Estimated by a model fitted to DFT

| compound | theory | remark | work of separation [J/m²] |
|---|---|---|---|
| cubic YB12(111) on top of α-Ga(100) | surrogate r2SCAN+rVV10 | - | 2.28 |
| P63/mmc Ta2AlC(0001) on Fm-3m CdF2(110) | surrogate r2SCAN+rVV10 | this method failed a lab check: work of separation | 2.42 |